Approximate values from a learned model for known or invented materials (not simulated directly):

Crystal	Functional	Remark	Work of separation per unit area [J m-2]
tetragonal WB(001) on an orthorhombic Ca₃GeO(100) substrate	ML-r²SCAN+rVV10	this method failed a lab check	1.36
Imm2 Cu2SnTe3(101) on Cmc21 Ge2C2O(100)	ML-r²SCAN+rVV10	this method failed a lab check	1.41
R-3 BaSnF6(01-12) on Fm-3m SnF3(100)	ML-r²SCAN+rVV10	this method failed a lab check	0.58
tetragonal NbO₂(100) on a tetragonal ZnGeAs₂(110) substrate	ML-r²SCAN+rVV10	this method failed a lab check	0.74
cubic CaS(100) on a monoclinic HgCdO₂(100) substrate	ML-r²SCAN+rVV10	this method failed a lab check	0.71
tetragonal BaNb₇O₉(001) on a zinc-blende AlSb(100) substrate	ML-r²SCAN+rVV10	this method failed a lab check	1.03
CsCl-type SmRh(110) on a trigonal SiO₂(011̄1) substrate	ML-r²SCAN+rVV10	this method failed a lab check	2.30
P4/mbm V3B2(100) on P63/mmc InGaO3(11-20)	ML-r²SCAN+rVV10	this method failed a lab check	3.59
hexagonal Ru(0001) on a cubic InAs(110) substrate	ML-r²SCAN+rVV10	this method failed a lab check	2.39
CsCl-type LiTl(100) on a hexagonal Mg(0001) substrate	ML-r²SCAN+rVV10	this method failed a lab check	1.16
tetragonal BaTiO₃(110) on a monoclinic Ga₂O₃(100) substrate	ML-r²SCAN+rVV10	this method failed a lab check	0.89
Pm-3m TbHg(100) on P-6m2 MoP(10-11)	ML-r²SCAN+rVV10	this method failed a lab check	3.51
WC-type MoP(101̄0) on a PbFCl-type BaHCl(001) substrate	ML-r²SCAN+rVV10	this method failed a lab check	0.32
cubic RbCaF₃(100) on an orthorhombic GdAlO₃(100) substrate	ML-r²SCAN+rVV10	this method failed a lab check	1.26
hexagonal MnAs(101̄0) on an orthorhombic NiGe(001) substrate	ML-r²SCAN+rVV10	this method failed a lab check	1.70
P212121 GeF2(100) on Pmn21 Ag3PSe4(010)	ML-r²SCAN+rVV10	this method failed a lab check	0.25
cubic YPd₃(110) on a tetragonal FePd(001) substrate	ML-r²SCAN+rVV10	this method failed a lab check	4.20
orthorhombic CrSBr(001) on a rock-salt LiF(100) substrate	ML-r²SCAN+rVV10	this method failed a lab check	0.20
tetragonal AgGaS₂(101) on a tetragonal Ga₂Te₅(121) substrate, fit 2	ML-r²SCAN+rVV10	this method failed a lab check	0.55
trigonal CaMg₂Bi₂(101̄1) on an orthorhombic CsS(011) substrate	ML-r²SCAN+rVV10	this method failed a lab check	0.42
Pnma PtSi(101) on P63mc AlN(11-20)	ML-r²SCAN+rVV10	this method failed a lab check	1.99
orthorhombic Ca₂Si(001) on an antifluorite Na₂Te(111) substrate	ML-r²SCAN+rVV10	this method failed a lab check	0.61
L-Mg₂NF(101) on an orthorhombic BaPdS₂(010) substrate	ML-r²SCAN+rVV10	this method failed a lab check	0.63
trigonal MgO₂H₂(0001) on a tetragonal HfO₂(100) substrate, fit 3	ML-r²SCAN+rVV10	this method failed a lab check	1.06
tetragonal ZnSnAs₂(110) on an orthorhombic Sr₂SnS₄(100) substrate	ML-r²SCAN+rVV10	this method failed a lab check	0.58
cubic ThN(100) on a tetragonal NaMgAs(001) substrate	ML-r²SCAN+rVV10	this method failed a lab check	0.60
bcc W(111) on a cubic Ge(111) substrate	ML-r²SCAN+rVV10	this method failed a lab check	3.60
tetragonal SrTiN₂(001) on a trigonal SrMg₂Sb₂(0001) substrate	ML-r²SCAN+rVV10	this method failed a lab check	1.04
hexagonal WS₂(0001) on a cubic BAs(110) substrate	ML-r²SCAN+rVV10	this method failed a lab check	0.25
R-3m Sr3P2O8(0001) on Pm-3m RbFeF3(100)	ML-r²SCAN+rVV10	this method failed a lab check	1.00
cubic TiW(110) [bcc (110)] on a tetragonal Sn(100) substrate	ML-r²SCAN+rVV10	this method failed a lab check	2.95
cubic ScAuSn(100) on a cubic BP(110) substrate, fit 2	ML-r²SCAN+rVV10	this method failed a lab check	1.59